{"formula": "HfTiNiIn", "sg": "#99", "xc": "ML-DFT (r2SCAN)", "plasma frequency [eV]": 3.2}
{"formula": "SrHfNi₁₀", "sg": "#47", "xc": "ML-DFT (r2SCAN)", "plasma frequency [eV]": 3.8}
{"formula": "La8Zn3Ru4Pt", "sg": "Pm-3m", "xc": "ML-DFT (r2SCAN)", "plasma frequency [eV]": 3.4}
{"formula": "Ta3Ti5Fe10Mo18", "sg": "Imma", "xc": "ML-DFT (r2SCAN)", "plasma frequency [eV]": 3.1}
{"formula": "ScCr₆Al₆", "sg": "#187", "xc": "ML-DFT (r2SCAN)", "plasma frequency [eV]": 1.7}
{"formula": "NiIrO4", "sg": "P21/c", "xc": "ML-r²SCAN+U", "plasma frequency [eV]": 1.0}
{"formula": "La₆Co₂Pt", "sg": "#162", "xc": "ML-r²SCAN+rVV10", "plasma frequency [eV]": 2.9}
{"formula": "Hf₂Sc₄Nb₃Bi₃", "sg": "#4", "xc": "ML-DFT (r2SCAN)", "plasma frequency [eV]": 1.9}
{"formula": "Au₆In₁₂Si", "sg": "#148", "xc": "ML-DFT (r2SCAN)", "plasma frequency [eV]": 4.7}
{"formula": "Mg₃Ni₄B₃", "sg": "#220", "xc": "ML-DFT (r2SCAN)", "plasma frequency [eV]": 3.0}
{"formula": "Sc₁₀Mn₃O₃", "sg": "#189", "xc": "ML-DFT (r2SCAN)", "plasma frequency [eV]": 1.5}
{"formula": "ZnGa", "sg": "#12", "xc": "ML-DFT (r2SCAN)", "plasma frequency [eV]": 9.1}
{"formula": "La₂Co₂Ge₂C", "sg": "#12", "xc": "ML-DFT (r2SCAN)", "plasma frequency [eV]": 2.4}
{"formula": "La₂Al₂Zn₄In₃Fe₃", "sg": "#62", "xc": "ML-DFT (r2SCAN)", "plasma frequency [eV]": 1.9}
{"formula": "LaSc₂N₃", "sg": "#166", "xc": "ML-r²SCAN+rVV10", "plasma frequency [eV]": 1.4}
{"formula": "Zr3Rh4Sn2", "sg": "C2/m", "xc": "ML-DFT (r2SCAN)", "plasma frequency [eV]": 2.8}
{"formula": "La₂Re₃Si", "sg": "#194", "xc": "ML-DFT (r2SCAN)", "plasma frequency [eV]": 3.3}
{"formula": "TaWN₂", "sg": "#194", "xc": "ML-r²SCAN, from the Fermi surface", "mean free-carrier plasma frequency ωpl [eV]": 5.2}
{"formula": "In3Sn4Sb4Rh9", "sg": "Cm", "xc": "ML-DFT (r2SCAN)", "plasma frequency [eV]": 3.3}
{"formula": "Ge₄YTeSe₂", "sg": "#10", "xc": "ML-DFT (r2SCAN)", "plasma frequency [eV]": 3.5}
{"formula": "MnSn₃Pd₆Rh₃Au₄", "sg": "#1", "xc": "ML-DFT (r2SCAN)", "plasma frequency [eV]": 3.6}
{"formula": "Nb₃NiSi₂", "sg": "#140", "xc": "ML-DFT (r2SCAN)", "plasma frequency [eV]": 2.4}
{"formula": "TiNbRu₄", "sg": "#1", "xc": "ML-DFT (r2SCAN)", "plasma frequency [eV]": 3.5}
{"formula": "Nb₂Fe₃Ga", "sg": "#194", "xc": "ML-DFT (r2SCAN)", "intraband plasma energy at the r2SCAN level [eV]": 2.2}
{"formula": "PdCaPtP", "sg": "Amm2", "xc": "ML-DFT (r2SCAN)", "plasma frequency [eV]": 3.8}
{"formula": "NbNi₂Au₅", "sg": "#71", "xc": "ML-DFT (r2SCAN)", "plasma frequency [eV]": 3.9}
{"formula": "Y4Sc4In5Ru3Au3", "sg": "P-3m1", "xc": "ML-DFT (r2SCAN)", "plasma frequency [eV]": 2.5}
{"formula": "CoVPd₂", "sg": "#225", "xc": "ML-r²SCAN, from the Fermi surface", "mean free-carrier plasma frequency ωpl [eV]": 3.6}
{"formula": "Ca₂Pt₃AgSi₄", "sg": "#115", "xc": "ML-DFT (r2SCAN)", "plasma frequency [eV]": 5.0}
{"formula": "Sc4NiZnGa2", "sg": "R-3m", "xc": "ML-DFT (r2SCAN)", "plasma frequency [eV]": 3.4}
{"formula": "HfRh₂IrB", "sg": "#10", "xc": "ML-DFT (r2SCAN)", "plasma frequency [eV]": 2.0}
{"formula": "AlV2GaMo4", "sg": "C2/c", "xc": "ML-DFT (r2SCAN)", "plasma frequency [eV]": 3.1}